Machine-learning estimates, not calculations

wurtzite aluminium nitride, defect pair of a N vacancy defect and As replacing Al by ML-estimated DFT-HSE06 (remark: shallow levels aren't counted) -> (+1/+2) double donor level below the conduction band 3.29 eV
hexagonal boron nitride, defect pair of a Cu interstitial and a B vacancy defect by estimated DFT-HSE06 (remark: shallow levels aren't counted) -> (-1/0) acceptor level below the conduction band 3.48 eV
2H-molybdenum(IV) sulfide, defect pair of a H interstitial and Si replacing S by surrogate DFT-HSE06 (remark: shallow levels aren't counted) -> (-1/0) acceptor level below the conduction band 0.95 eV
ferroelectric orthorhombic hafnium dioxide, defect pair of Nb replacing Hf and B replacing Hf by ML-DFT-HSE06 (remark: shallow levels aren't counted) -> (-4/-3) transition level below the conduction band 0.46 eV